Within ML-r2SCAN, a (11-20)-oriented surface of YSnMnSi6O [R-3m, rhombohedral] is found to have a surface energy of 1.27 J/m2.
Within ML-r2SCAN, a (112)-oriented surface of NbNi5Ga4 [P4/mmm, tetragonal] is found to have a surface energy of 1.64 J/m2.
A (110)-oriented surface of cesium tetrathioantimonate (Cs3SbS4) [Cmc2_1, orthorhombic] was studied in ML-r2SCAN+rVV10, where its surface energy equals 0.25 J/m2.
Within ML-r2SCAN, a (130)-oriented surface of Sc2AlO [Cmcm, orthorhombic] is found to have a surface energy of 1.22 J/m2.